BaLa2ZnS5 in Cmcm, no. 63 | ML-hybrid DFT (HSE06) | high-frequency dielectric constant 5.65
a-Ga0.8Zr0.2Te1.6/4H-SiC stack | ML-r²SCAN with hybrid band edges (remark: a learned potential made the glass; this method failed a lab check) | conduction band offset (Ga0.8Zr0.2Te1.6 relative to 4H-SiC) 0.41 eV
B0.68Mg0.19W0.13O1.6 glass | ML-r²SCAN+rVV10 (remark: a learned potential made the glass) | energy of formation ΔEf -2.53 eV per atom
RuAl (110)/monolayer WS2 junction | ML-r²SCAN+rVV10 with HSE06 band edges (remark: this method failed a lab check) | n-type barrier height 0.84 eV
K2Si2Hg3Se4S4 in C2 | ML-hybrid DFT (HSE06) | high-frequency dielectric constant 5.23
ThO2 (110) (fluorite structure)/Sc (0001) interface | ML-r²SCAN+rVV10 with HSE06 band edges | n-type barrier height 1.47 eV
SrCa2N2 in P-3, no. 147, antisite nitrogen on the calcium sublattice (N_{Ca}) | ML-hybrid DFT (HSE06) (remark: further charges may be stable) | trap level Et − Ev (+/0) 1.21 eV
a-Ti0.5Zr0.5O1.45N0.36/monolayer WSe2 stack | ML-r²SCAN with hybrid band edges (remark: a learned potential made the glass; this method failed a lab check) | conduction band offset (Ti0.5Zr0.5O1.45N0.36 relative to WSe2) 0.12 eV
HfZn2/Si (111) contact | ML-r²SCAN with HSE06 band edges (remark: this method failed a lab check) | n-type barrier height 0.37 eV
SrZrO3/Ba0.5Sr0.5HfO3 on SrHf0.75Ti0.25O3(001) | an ML model of a dielectric-dependent hybrid + spin-orbit coupling (remark: this method failed a lab check) | conduction band offset (Ba0.5Sr0.5HfO3 relative to SrZrO3) 0.13 eV
Cmcm La3TaO7(001) on Cmcm Ta3N5(110) | ML-r²SCAN+rVV10 (remark: this method failed a lab check) | interfacial work of separation 1.87 J/m²
TlGdO2 in R-3c, no. 167 | ML-DFT (r2SCAN) | shear modulus G 35.2 GPa
Zr4GeO3 in I4/mmm, (105) surface | ML-DFT (r2SCAN) | work function φ 3.27 eV
Cu(111) on NaF(110) (rock salt structure) | ML-r²SCAN+rVV10 with HSE06 band edges | n-type barrier height 3.72 eV
VSi4Pd4Pt4 in P21/c | ML-DFT (r2SCAN) | ħω_p 2.55 eV
Ca0.5Pb0.5Zr0.25Ti0.75O3/Ba0.5Sr0.5TiO3 heterostructure, strained to BaTiO3 (001) | an ML model of a dielectric-dependent hybrid + spin-orbit coupling (remark: this method failed a lab check) | conduction band offset (Ba0.5Sr0.5TiO3 relative to Ca0.5Pb0.5Zr0.25Ti0.75O3) -0.14 eV
CsI(H2O)2 in bilayer form | ML-r²SCAN+rVV10 (remark: this method failed a lab check) | work of adhesion 0.381 J/m²
LaSc2Cu9 in P6_3/mmc, no. 194, neutral lanthanum monovacancy (V_{La}), μ_La at the La-rich limit | ML-DFT (r2SCAN) | defect formation enthalpy ΔHf 2.24 eV
Sr2MgAu3Ga4 in P-4m2, no. 115 | ML-DFT (r2SCAN) | predicted Eg 0.00 eV
CaGeSbP in Cc, no. 9 | ML-hybrid DFT (HSE06) | predicted Eg 0.92 eV
amorphous SiO2/HfO2 gate stack with 50% Ag–50% Y oxide dipole layer | ML-DFT (r2SCAN) (remark: a learned potential made the glass; this method failed a lab check; the HfO2 is largely crystalline) | shift in threshold voltage -0.855 V
Li8Mg2Sn in P4, no. 75 | ML-DFT (r2SCAN) | ρ(300 K) 15.9 μΩ·cm
Ba2TaAs6N13 in R3, no. 146 | ML-DFT (r2SCAN) | K0 79 GPa
CaLa2Se4 in Fd-3m | ML-r²SCAN+rVV10 | shear modulus G 9.3 GPa
AgCdInSe3 in Cm, no. 8, palladium incorporated on the indium sublattice (Pd_{In}), in the growth regime where the defect forms most readily | ML-r²SCAN+rVV10 with HSE06 band edges (remark: further charges may be stable) | formation energy (EF = Eg/2) 1.68 eV
tetragonal sodium borohydride in P4_2/nmc, no. 137, strontium incorporated on the sodium sublattice (Sr_{Na}) | ML-r²SCAN with HSE06 band edges (remark: further charges may be stable) | trap level Et − Ev (+/0) 6.64 eV
LaGa2 on CdSe(0001) | ML-DFT (r2SCAN) | interfacial energy per unit area (γ_int) -1.00 J/m²
CaRhGe(0001) surface in R3m, no. 160 | ML-DFT-PBEsol | γ_surf 0.70 J/m²
YAl3N4 in Cm, no. 8, hafnium incorporated on the yttrium sublattice (Hf_{Y}) | ML-hybrid DFT (HSE06) (remark: further charges may be stable) | trap level Et − Ev (+/0) 3.48 eV
Fe2Si4B21 in P4/mcc, no. 124 | ML-DFT (r2SCAN) | high-frequency dielectric constant 16.4
amorphous As24Ga10Ge7Se51S8 | ML-r²SCAN+D3 (remark: a learned potential made the glass) | per-atom formation energy -0.20 eV per atom
Y2AsTeI in R3m, no. 160 | ML-r²SCAN+rVV10 | shear modulus G 17.2 GPa